Predictions of a model fitted to DFT.

Calculations on Li2AgSb(110) (F-43m)/SnO2(110) (P42/mnm), fit 2 with ML-r2SCAN+rVV10 with HSE06 band edges yield a valence band offset of Li2AgSb with respect to SnO2 of 3.8 eV. Calculations on 1L GeS on a NbN(100) electrode with ML-r2SCAN+rVV10 yield an ideal work of separation (unrelaxed) of 1.7 J/m^2. Calculations on orthorhombic Tm2HfS5 (010) (Pbam, orthorhombic) with ML-r2SCAN+rVV10 yield a surface energy γ of 0.8 J/m^2. Calculations on rhombohedral Hf3TaAs2N2 (01-18) (R-3m, rhombohedral) with ML-RPBE yield an O adsorption energy (RPBE) of -1.7 eV. Calculations on orthorhombic Gd3VO6 (Cmc21, orthorhombic) with ML-HSE yield a high-frequency dielectric constant of 4.2. With ML-r2SCAN+rVV10 with HSE06 band edges, we obtain for Te_Al in tetragonal Al2GeTe (I-42d, tetragonal) (remark: further charges may be stable) a charge-state transition level (0/−) referenced to the VBM of 0.8 eV. With ML-r²SCAN, we obtain for MoIrNi (Imm2) a bulk modulus B of 303 GPa. Calculations on orthorhombic CaCuO2 (010) (Pna21, orthorhombic) (from the bulk band edges) with ML-HSE yield an IP of 5.0 eV. Calculations on MgBr2 (Pnnm) with ML-r2SCAN+rVV10 (remark: without LO-TO splitting) yield a maximum zone-center phonon frequency (no LO-TO splitting) of 287 1/cm. Calculations on tetragonal MnPd14Cu (110) (P4/mmm, tetragonal) with ML-GGA-PBEsol yield a work function of 5.0 eV. Calculations on monoclinic MnAl2Se2S2 (C2, monoclinic) with ML-r²SCAN (remark: without LO-TO splitting) yield a maximum zone-center phonon frequency (no LO-TO splitting) of 428 1/cm. With ML-r²SCAN, we obtain for BeAu on GaN(000-1) an interfacial energy of 0.3 J/m^2.